ML-r²SCAN+rVV10 gives the NiSi2(111)–monolayer GeSe interface a unrelaxed work of separation of 1.09 J/m².
ML-hybrid DFT (HSE06) gives Ba_{Ga} in BaGa2O4 (barium gallate) [Cmc2_1] (remark: further charges may be stable) a transition level above valence band (0/-1) of 1.62 eV.
ML-DFT (r2SCAN) predicts that the (11-20) facet of Mg2SSe [R3m] has an ionization energy of 6.43 eV.
ML-r²SCAN+rVV10 gives cubic FeCo(110) on orthorhombic Ba2ZnAs2(110) (remark: this method failed a lab check) a work of separation of 1.25 J/m².